Calculated results with some random noise added

* wurtzite AlN (No. 186), Sn hopping between interstitial positions, q=+4: approximate DFT-r2SCAN (remark: r2SCAN's barrier changed by -0.40 eV from the smaller supercell to the larger, so it may not be converged in the cell's size; In r2SCAN a form with the displaced host atom further from the guest, or the host further rearranged, lies up to 0.5 eV below the lowest compact form) migration energy barrier E_m parallel to the (0 0 1) plane 2.69 eV
* 3C-SiC (No. 216), Pd hopping between interstitial positions, q=0: approximate DFT-r2SCAN migration barrier in all three dimensions 2.02 eV
* InGaZnO4 (P2/m), Co migration by the interstitial mechanism, ordered crystalline, charge +2, unpaired electrons: 3: approximate DFT-r2SCAN migration barrier along [0 1 0] 0.03 eV
* BeO (P63mc), H migration by the interstitial mechanism, wurtzite, charge -1: approximate DFT-HSE06 migration energy barrier E_m parallel to the (0 0 1) plane 1.23 eV
* zincblende CdTe (No. 216), W hopping between interstitial positions, q=+1, unpaired electrons: 3: approximate DFT-r2SCAN (remark: The search reached its limit of time before it had tried every likely hop, so a lower path is likelier than usual; If the spin changes on the way, to 5 unpaired electrons, the barrier in r2SCAN could be as low as 0.75 eV) migration barrier in all three dimensions 1.32 eV
* bixbyite Y2O3 (No. 206), Li hopping between interstitial positions, q=+1: approximate DFT-r2SCAN migration barrier in all three dimensions 1.35 eV
* diamond-cubic C (No. 227), K hopping between interstitial positions, q=+1: approximate DFT-HSE06 migration barrier in all three dimensions 2.68 eV
* GaP (F-43m), Ru migration by the interstitial mechanism, zinc-blende, charge +2: approximate DFT-HSE06 (remark: At the highest saddle the closed shell isn't the lowest electronic state; If the spin changes on the way, to 2 unpaired electrons, the barrier in r2SCAN in the smaller cell could be as low as 1.57 eV) migration barrier in all three dimensions 1.85 eV
* fluorite-type CaF2 (No. 225), In hopping between interstitial positions, q=+3: approximate DFT-HSE06 (remark: r2SCAN's barrier changed by -0.52 eV from the smaller supercell to the larger, so it may not be converged in the cell's size; In r2SCAN a form with the displaced host atom further from the guest, or the host further rearranged, lies up to 0.4 eV below the lowest compact form; The lowest form's or the saddle's largest moves, in the smaller cell and then in HSE06, add up to over 0.8 Å, so HSE06's value is less sure) migration barrier in all three dimensions 2.07 eV
* HfO2 (Pca21), K migration by the interstitial mechanism, polar orthorhombic, charge +1: approximate DFT-r2SCAN migration barrier along [1 0 0] 1.61 eV
* fcc Cu (No. 225), v_Cu-mediated Pd_Cu diffusion: approximate DFT-r2SCAN migration barrier in all three dimensions 0.98 eV
* fcc Al (No. 225), v_Al-mediated Ge_Al diffusion: approximate DFT-r2SCAN migration barrier in all three dimensions 0.66 eV
* MgO (Fm-3m), N migration by the interstitial mechanism, rock-salt, charge +1, unpaired electrons: 2: approximate DFT-r2SCAN migration barrier in all three dimensions 2.43 eV
* rhombohedral YOF (No. 166), P hopping between interstitial positions, q=+5: approximate DFT-HSE06 (remark: r2SCAN's barrier changed by -0.77 eV from the smaller supercell to the larger, so it may not be converged in the cell's size; In r2SCAN another form that isn't compact lies up to 0.1 eV below the one that the barrier counts from; In r2SCAN the search met a form with two or more host atoms on other elements' sites, 4.0 eV under the path's top; The r2SCAN search in 96 sites also met a path whose top is at only about 1.8 eV; The lowest form's or the saddle's largest moves, in the smaller cell and then in HSE06, add up to over 0.8 Å, so HSE06's value is less sure) migration energy barrier E_m parallel to the (0 0 1) plane 2.68 eV
* ordered ferroelectric Hf0.5Zr0.5O2 (No. 7), P hopping between interstitial positions, q=-1: approximate DFT-r2SCAN migration barrier along [0 0 1] 0.64 eV
* orthorhombic Si2N2O (No. 36), Co hopping between interstitial positions, q=+1, unpaired electrons: 2: approximate DFT-HSE06 migration barrier along [0 0 1] 0.21 eV
* α-quartz GeO2 (No. 152), v_O-mediated S_O diffusion, q=+2: approximate DFT-HSE06 migration barrier along [0 0 1] 3.33 eV
* zincblende ZnTe (No. 216), Mn hopping between interstitial positions, q=+1, unpaired electrons: 4: approximate DFT-r2SCAN migration barrier in all three dimensions 0.16 eV